Neural-network predictions for possibly hypothetical materials

LaZn5 on In2AsP(001) by ML-DFT (r2SCAN) -> interface energy per unit area -0.15 J m⁻²
MoAl5 on Ge(001) by ML-DFT (r2SCAN) -> interface energy per unit area 1.11 J m⁻²
V3B2–CdSe (10-10) interface by ML-DFT (r2SCAN) -> interface energy per unit area 1.41 J m⁻²
IrO2–ZnO (0001) interface by ML-DFT (r2SCAN) -> interface energy per unit area 1.17 J m⁻²
MgIn on Si(111), with segregated As by ML-DFT (r2SCAN) -> interface energy per unit area 0.38 J m⁻²
YGa2–Si (111) interface by ML-DFT (r2SCAN) -> interface energy per unit area 0.52 J m⁻²
CrB–InGaP2 (110) interface by ML-DFT (r2SCAN) -> interface energy per unit area 1.91 J m⁻²
Y–diamond (100) interface by ML-DFT (r2SCAN) -> interface energy per unit area 2.02 J m⁻²
Ti3Pt–Cd2SeTe (110) interface by ML-DFT (r2SCAN) -> interface energy per unit area 0.30 J m⁻²
ScGe on AlP(001) by ML-DFT (r2SCAN) -> interface energy per unit area 0.00 J m⁻²
TaIr3–c-BN (001) interface by ML-DFT (r2SCAN) -> interface energy per unit area 4.55 J m⁻²
RuB2–Si (100) interface by ML-DFT (r2SCAN) -> interface energy per unit area 1.20 J m⁻²
RuGa–AlAs (001) interface by ML-DFT (r2SCAN) -> interface energy per unit area 0.89 J m⁻²
PtAl2–Si (100) interface by ML-DFT (r2SCAN) -> interface energy per unit area 1.03 J m⁻²
Sr5Si3 on InAlP2(001) by ML-DFT (r2SCAN) -> interface energy per unit area -0.90 J m⁻²
Hf3Rh5–GaSb (110) interface by ML-DFT (r2SCAN) -> interface energy per unit area 0.61 J m⁻²
Pd3Sn–4H-SiC (000-1) interface by ML-DFT (r2SCAN) -> interface energy per unit area 0.99 J m⁻²
VZn3–Si (111) interface, with In segregated at the interface by ML-DFT (r2SCAN) -> interface energy per unit area 0.88 J m⁻²
ZrB12 on ZnS(001) by ML-DFT (r2SCAN) -> interface energy per unit area 1.36 J m⁻²
Bi–AlN (0001) interface by ML-DFT (r2SCAN) -> interface energy per unit area 2.00 J m⁻²
NiSi2–3C-SiC (100) interface by ML-DFT (r2SCAN) -> interface energy per unit area 1.55 J m⁻²
Nb3Au–H-terminated diamond (111) interface by ML-DFT (r2SCAN) -> interface energy per unit area 0.98 J m⁻²
Mo3Os on CdZnTe2(110) by ML-DFT (r2SCAN) -> interface energy per unit area 1.55 J m⁻²
Rh–CdTe (001) interface by ML-DFT (r2SCAN) -> interface energy per unit area 0.86 J m⁻²